Surrogate-model predictions

Pm-3m TbZn(110) on I4/mmm Li2CN2(101)
functional: estimated r2SCAN+rVV10
remark: this method failed a lab check: work of separation
W_sep: 0.84 J m-2

Fm-3m Ca(110) on C2/m Ti8Se3(001)
functional: estimated r2SCAN+rVV10
W_sep: 1.68 J m-2